A fitted model's guesses for possibly hypothetical materials

1. P42/mnm SnO2(100) on R-3m RbYS2(10-14): ML-r2SCAN+rVV10 with HSE06 band edges conduction offset (film less substrate) -2.7 eV